Estimates for ideal, clean interfaces

ML-predicted r2SCAN+rVV10 gives fcc Pb(100) on trigonal Sm₂O₂S(0001) (remark: this method failed a lab check: work of separation) an interfacial work of separation of 0.47 J/m².
ML-predicted r2SCAN+rVV10 gives Fd-3m LaRh2(111) on I4/mmm TiAl3(101) an interfacial work of separation of 3.18 J/m².